ML-DD-RSH-CAM predicts that strontium-site lanthanum in orthorhombic strontium hafnate (Pnma) (remark: further charges may be stable) has a (+/0) CTL above the VBM of 6.77 eV. ML-r2SCAN+rVV10 predicts that PdCoO2(0001) grown on ZrTe2(0001) (remark: this method failed a lab check) has an ideal work of separation of 2.20 J m⁻². ML-PBE0 predicts that FrMgAlF6 (Imma) has a static ε_r of 7.0. ML-DFT (r2SCAN) gives a neutral Sr vacancy in SrPd4Ga2 (P42/mnm) (Sr-rich) a defect formation energy of 3.30 eV. ML-r2SCAN+rVV10 with HSE06 band edges predicts that Ge3N4(10-10) deposited on GaAs(110), coincidence cell 2 has a valence band discontinuity ΔE_v (positive if higher in Ge3N4) of -1.31 eV. ML-r2SCAN+rVV10 gives a (11-20) slab of NaInSeS (R3m) an E_vac − E_VBM of 5.33 eV. ML-r2SCAN+U gives Ni3Ga2O6 (C2/m) an E_f of -1.59 eV/atom. ML-r2SCAN with HSE06 band edges predicts that the interface between Zr2Si and 3C-SiC(001) (remark: this method failed a lab check) has an E_c − E_F at the interface of 0.46 eV. ML-RPBE gives the (210) surface of YbAgCo2 (Pnma) an E_ad of H using RPBE of -0.45 eV. ML-DFT (r2SCAN) predicts that a neutral gallium-site vacancy in LaGa13 (Fm-3c) (Ga-rich chemical potentials) has a defect formation energy of -0.03 eV. ML-r2SCAN+rVV10 predicts that Zn5OS4 (R3m) has a bulk modulus B of 91 GPa. ML-r2SCAN+rVV10 with HSE06 band edges gives P63/mmc Ti2AlC(0001) on F-43m ZrCoBi(110) (remark: this method failed a lab check) an E_c − E_F at the interface of 0.40 eV. ML-r2SCAN+rVV10 gives Ca2GeTe3 (Immm) (at 300 K) a lattice thermal conductivity without isotope scattering of 2.24 W m⁻¹ K⁻¹. ML-r2SCAN with HSE06 band edges predicts that oxygen-site rhodium in Ba3CaC4O12 (P3m1) (remark: further charges may be stable) has a (0/−) CTL above the VBM of 3.66 eV. ML-HSE06 + spin-orbit coupling gives the junction between In0.125Al0.1875Ga0.6875As0.5Sb0.5 and In0.25Al0.75As0.375Sb0.625 (substrate: InAs(001)) (remark: this method failed a lab check) a valence band discontinuity ΔE_v (positive if higher in In0.125Al0.1875Ga0.6875As0.5Sb0.5) of 0.25 eV. ML-r2SCAN+rVV10 gives C18H14CuN8O8S2 (P-1) a CBM effective mass of 19.6 m₀. ML-DFT (r2SCAN) predicts that K2HCl (Fm-3m) (remark: without LO-TO splitting) has a highest Γ-point phonon frequency of 649 cm^-1. ML-r2SCAN+rVV10 predicts that ABBF (R3) has a CBM effective mass of 0.59 m₀. ML-r2SCAN with hybrid band edges predicts that amorphous LuLaO3 on Ge (remark: a learned potential made the glass; this method failed a lab check) has a conduction band discontinuity ΔE_c (positive if higher in LuLaO3) of 2.82 eV. ML-r2SCAN+rVV10 with HSE06 band edges gives Pnma YCuS2(100) on Pm-3m Ca3SnO(100) a valence band discontinuity ΔE_v (positive if higher in YCuS2) of -2.91 eV. ML-r2SCAN+U predicts that a (211) slab of magnesium orthosilicate (Fd-3m) has a surface energy σ of 1.93 J m⁻². ML-DFT (r2SCAN) predicts that Sc2CrO6 (I-42m) has a clamped-ion permittivity ε_∞ computed with the r2SCAN functional of 4.84. ML-DFT (r2SCAN) predicts that a (210) slab of Gd3GaSe (Pm-3m) has an E_vac − E_F of 3.10 eV. ML-r2SCAN+rVV10 gives BeAlPTe (R3m) (at 300 kelvin) a lattice thermal conductivity without isotope scattering of 64 W m⁻¹ K⁻¹. ML-r2SCAN+rVV10 with HSE06 band edges predicts that the 1L MoSSe (S side down)/Rh(111) interface (remark: this method failed a lab check) has an E_c − E_F at the interface of 0.74 eV. ML-r2SCAN+rVV10 with HSE06 band edges gives calcium-site lithium in CaSn2F6 (P-1) (remark: further charges may be stable) a (0/−) CTL above the VBM of 1.26 eV. ML-r2SCAN+rVV10 gives melt-quenched amorphous silicon-arsenic-selenium (19 at.% Si, 21 at.% As and 60 at.% Se) (remark: a learned potential made the glass) an E of 13.2 GPa. ML-r2SCAN on a learned potential's paths gives migration of the tin interstitial in Y2SnSi2 (P4/mbm) (path: the easiest) an E_mig of 0.22 eV. ML-hybrid DFT (HSE06) predicts that KRb2AlFe2F12 (Pbcm) has a high-frequency dielectric constant of 2.10. ML-r2SCAN+rVV10 with HSE06 band edges gives NbBO4(110) deposited on ZnP2(001) a valence band discontinuity ΔE_v (positive if higher in NbBO4) of -3.17 eV. ML-hybrid DFT (HSE06) predicts that SrGe2O5 (Cmce) has a high-frequency dielectric constant of 3.49. an ML model of a dielectric-dependent hybrid + spin-orbit coupling gives the junction between β-Ga0.5Al1.5O3 and β-Al1.25In0.5Ga0.25O3 (substrate: β-Ga2O3(010)) (remark: this method failed a lab check) a valence band discontinuity ΔE_v (positive if higher in β-Al1.5Ga0.5O3) of 0.03 eV.